Machine-learning estimates, not calculations

* P-4m2 InGaAs2(001) [zincblende (100)] on F-43m InAs(100): ML-r2SCAN+rVV10 interface separation energy 2.03 J m-2
* P42/mnm IrO2(100) on Fm-3m Li3Sb(100): ML-r2SCAN+rVV10 (remark: this method failed a lab check: work of separation) interface separation energy 3.11 J m-2
* rhombohedral PtTe(0001)/cubic AuZn(110) junction: ML-r2SCAN+rVV10 interface separation energy 0.97 J m-2
* cubic cobalt monosilicide (111)/cubic LuRh$_2$(111) junction: ML-r2SCAN+rVV10 interface separation energy 3.9 J m-2
* sodium fluoride (001)–strontium(111) interface: ML-r2SCAN+rVV10 (remark: this method failed a lab check: a work of adhesion's change between two substrates) work of interfacial separation per unit area 0.27 J m-2
* orthorhombic indium monosulfide (100)/cubic germanium(110) junction: ML-r2SCAN+rVV10 interface separation energy 1.06 J m-2
* tungsten trioxide (001)–cerium(111) interface: ML-r2SCAN+rVV10 (remark: this method failed a lab check: a work of adhesion's change between two substrates) work of interfacial separation per unit area 3.08 J m-2
* Fm-3m LuS(100) on Pm-3n V3Si(110): ML-r2SCAN+rVV10 interface separation energy 2.29 J m-2
* P21/m Ta2Se3(10-1) on P4/mmm TlAlF4(001): ML-r2SCAN+rVV10 (remark: this method failed a lab check: work of separation) interface separation energy 0.21 J m-2
* D8m pentavanadium trisilicide (100)/orthorhombic vanadium monoboride (010) junction: ML-r2SCAN+rVV10 interface separation energy 4.97 J m-2
* cubic sodium fluoride (100)/zircon-type NbBO$_4$(110) junction: ML-r2SCAN+rVV10 interface separation energy 0.22 J m-2
* cubic rubidium chloride (100)/cubic gallium phosphide (110) junction: ML-r2SCAN+rVV10 interface separation energy 0.25 J m-2